Machine-learning estimates, not calculations

Task: estimate the ML-HSE06 hybrid DFT result for Cd on the Hf site neighboring Nb on the Hf site in baddeleyite-type HfO$_{2}$.
Answer: E$_{bind}$ (Fermi level at the host's own trapped hole's level, positive if bound) -0.06 eV

Task: estimate the ML-HSE06 hybrid DFT result for Cu on the Sc site neighboring Co at an interstitial site in cubic Sc$_{2}$O$_{3}$ in Ia-3 (remark: shallow levels aren't counted).
Answer: ε(−1/0) − E$_{v}$ 3.46 eV

Q: What does estimated HSE06 hybrid DFT give for As on the O site neighboring a vacant O site in α-quartz SiO$_{2}$ in P3$_{2}$21?
A: The E$_{bind}$ (neutral defects, positive if bound) is 1.46 eV.

Q: What does surrogate r2SCAN meta-GGA give for Ga$_\text{i}$ diffusion in rhombohedral LiTaO$_{3}$ in R3c (charge state +3)?
A: The migration barrier is 1.95 eV.

Q: What does ML-predicted r2SCAN meta-GGA give for S$_\text{i}$ diffusion in θ-Al$_{2}$O$_{3}$ in C2/m (charge state +2)?
A: The migration barrier is 0.73 eV.

Q: What does surrogate r2SCAN meta-GGA give for Bi$_\text{i}$ diffusion in zinc blende ZnTe in F-43m (charge state -1)?
A: The migration barrier is 1 eV.

Task: estimate the ML-predicted r2SCAN meta-GGA result for diffusion of Y-site C via Y vacancies in rhombohedral YOF in R-3m (charge state -2).
Answer: migration barrier 2.81 eV

Q: What does estimated HSE06 hybrid DFT give for I on the O site neighboring Sc on the Zr site in baddeleyite (ZrO$_{2}$)?
A: The E$_{bind}$ (I$_\text{O}^{+1}$ + Sc$_\text{Zr}^{-1}$ -> (I$_\text{O}$-Sc$_\text{Zr}$)$^{0}$, positive if bound) is 0.75 eV.

Q: What does ML-estimated HSE06 hybrid DFT give for C on the O site neighboring C at an interstitial site in zincite (ZnO)?
A: The E$_{bind}$ (C$_\text{O}^{0}$ + C$_\text{i}^{0}$ -> (C$_\text{O}$-C$_\text{i}$)$^{0}$, positive if bound) is 2.22 eV.

Task: estimate the surrogate HSE06 hybrid DFT result for Cd on Zr's site next to Sr on Hf's site in HfZrO4 in Pc (an ordered alloy) (remark: shallow levels aren't counted).
Answer: ε(0/+1) − E$_{v}$ 0.62 eV

Task: estimate the estimated HSE06 hybrid DFT result for Mg on B's site next to W on B's site in BN in F-43m.
Answer: E$_{bind}$ (Mg$_\text{B}^{-1}$ + W$_\text{B}^{+1}$ -> (Mg$_\text{B}$-W$_\text{B}$)$^{0}$, positive if bound) 1.04 eV

Q: What does ML-estimated HSE06 hybrid DFT give for Si on Ge's site next to interstitial N in diamond-cubic Ge in Fd-3m?
A: The E$_{bind}$ (Fermi level at the conduction band minimum, positive if bound) is 0.54 eV.

Task: estimate the estimated HSE06 hybrid DFT result for N on the O site neighboring Mn at an interstitial site in orthorhombic Si$_{2}$N$_{2}$O in Cmc2$_{1}$ (remark: shallow levels aren't counted).
Answer: ε(+1/+2) − E$_{v}$ 1.46 eV

Q: What does ML-estimated HSE06 hybrid DFT give for I on the O site neighboring a vacant O site in tetragonal GeO$_{2}$?
A: The E$_{bind}$ (Fermi level in the middle of the gap, positive if bound) is 0.27 eV.

Task: estimate the ML-predicted HSE06 hybrid DFT result for Bi on C's site next to interstitial O in 4H-SiC in P63mc.
Answer: E$_{bind}$ (Bi$_\text{C}^{+1}$ + O$_\text{i}^{0}$ -> (Bi$_\text{C}$-O$_\text{i}$)$^{+1}$, positive if bound) 0.34 eV

Q: What does ML-estimated HSE06 hybrid DFT give for Mo on the Al site neighboring Re on the Al site in wurtzite AlN in P6$_{3}$mc?
A: The E$_{bind}$ (Mo$_\text{Al}^{0}$ + Re$_\text{Al}^{-1}$ -> (Mo$_\text{Al}$-Re$_\text{Al}$)$^{-1}$, positive if bound) is 1.08 eV.

Q: What does ML-HSE06 hybrid DFT give for B on the Ga site neighboring Mn at an interstitial site in wurtzite GaN?
A: The E$_{bind}$ (B$_\text{Ga}^{0}$ + Mn$_\text{i}^{0}$ -> (B$_\text{Ga}$-Mn$_\text{i}$)$^{0}$, positive if bound) is 1.07 eV.

Q: What does ML-predicted HSE06 hybrid DFT give for Ga on a lattice site neighboring W on a lattice site in cubic diamond (C)?
A: The E$_{bind}$ (Ga$_\text{C}^{-1}$ + W$_\text{C}^{0}$ -> (Ga$_\text{C}$-W$_\text{C}$)$^{-1}$, positive if bound) is 0.2 eV.

Task: estimate the ML-estimated HSE06 hybrid DFT result for B on the Ga site neighboring P on the As site in CuAu-I ordered In$_{0.5}$Ga$_{0.5}$As (an ordered alloy).
Answer: E$_{bind}$ (B$_\text{Ga}^{0}$ + P$_\text{As}^{0}$ -> (B$_\text{Ga}$-P$_\text{As}$)$^{0}$, positive if bound) -0.11 eV

Task: estimate the ML-predicted r2SCAN meta-GGA result for interstitial vanadium diffusion in garnet Y$_{3}$Al$_{5}$O$_{12}$ in Ia-3d (charge state +5).
Answer: migration barrier 1.59 eV

Task: estimate the ML-HSE06 hybrid DFT result for C at an interstitial site neighboring F at an interstitial site in bixbyite In$_{2}$O$_{3}$.
Answer: E$_{bind}$ (neutral defects, positive if bound) 2.44 eV

Task: estimate the ML-predicted HSE06 hybrid DFT result for As on a lattice site neighboring Cl on a lattice site in diamond cubic Si.
Answer: E$_{bind}$ (As$_\text{Si}^{+1}$ + Cl$_\text{Si}^{+1}$ -> (As$_\text{Si}$-Cl$_\text{Si}$)$^{+2}$, positive if bound) 0.73 eV

Task: estimate the ML-HSE06 hybrid DFT result for diffusion of O-site S via O vacancies in bixbyite Y$_{2}$O$_{3}$ in Ia-3 (charge state +2).
Answer: migration barrier 1.84 eV

Q: What does estimated HSE06 hybrid DFT give for K on the La site neighboring Na on the La site in hexagonal La$_{2}$O$_{3}$?
A: The E$_{bind}$ (neutral defects, positive if bound) is 1.02 eV.

Task: estimate the surrogate r2SCAN meta-GGA result for diffusion of Ni-site Hf via Ni vacancies in fcc Ni in Fm-3m.
Answer: migration barrier 1.36 eV

Q: What does surrogate HSE06 hybrid DFT give for Li on the Ga site neighboring interstitial Ga in monoclinic Ga$_{2}$O$_{3}$?
A: The E$_{bind}$ (Li$_\text{Ga}^{-1}$ + Ga$_\text{i}^{+3}$ -> (Li$_\text{Ga}$-Ga$_\text{i}$)$^{+2}$, positive if bound) is 3.26 eV.

Q: What does surrogate HSE06 hybrid DFT give for Ta on the Zn site neighboring N at an interstitial site in monoclinic InGaZnO$_{4}$ in P2/m (an ordered alloy) (remark: shallow levels aren't counted)?
A: The ε(+4/+5) − E$_{v}$ is 0.13 eV.

Q: What does ML-HSE06 hybrid DFT give for Li on the Ti site neighboring Na on the Sr site in antiferrodistortive SrTiO$_{3}$?
A: The E$_{bind}$ (Li$_\text{Ti}^{-1}$ + Na$_\text{Sr}^{-1}$ + h⁺ -> (Li$_\text{Ti}$-Na$_\text{Sr}$)$^{-1}$, positive if bound) is 0.28 eV.

Q: What does ML-HSE06 hybrid DFT give for Mo on the Ti site neighboring C at an interstitial site in anatase TiO$_{2}$ (remark: shallow levels aren't counted)?
A: The ε(+5/+6) − E$_{v}$ is 2.58 eV.

Q: What does surrogate HSE06 hybrid DFT give for Be on the Al site neighboring Si on the La site in rhombohedral LaAlO$_{3}$ in R-3c (remark: shallow levels aren't counted)?
A: The E$_{c}$ − ε(0/+1) is 4.52 eV.

Task: estimate the ML-predicted HSE06 hybrid DFT result for Mg on the Sn site neighboring Nb on the Sn site in rutile SnO$_{2}$ in P4$_{2}$/mnm (remark: shallow levels aren't counted).
Answer: E$_{c}$ − ε(−1/0) 2.02 eV

Q: What does surrogate HSE06 hybrid DFT give for Ge on the Cd site neighboring Na on the Cd site in zinc blende CdTe in F-43m?
A: The E$_{bind}$ (neutral defects, positive if bound) is 1.01 eV.